These calculated values have been blurred a little, so none is exact

1. beta-N₄Si₃, Si vacancy neighboring O in an interstitial position: approximate HSE06 hybrid DFT (remark: the host may rearrange around v_Si–O_i(-6); v_Si–O_i(-6) may not be converged; v_Si–O_i can rearrange into a lower defect; v_Si(-4) may not be converged; v_Si can rearrange into a lower defect; the host may rearrange around O_i(-2)) association energy (isolated defects minus complex) for (V_Si-Oᵢ)⁻⁶ formed from V_Si⁻⁴ + Oᵢ⁻² -1.71 eV
2. cubic AsB (space group F4̄3m, #216), Be at the B position neighboring C at the As position: approximate HSE06 hybrid DFT association energy (isolated defects minus complex) for (Be_B-C_As)⁻¹ formed from Be_B⁻¹ + C_As⁻¹ + h⁺ 0.31 eV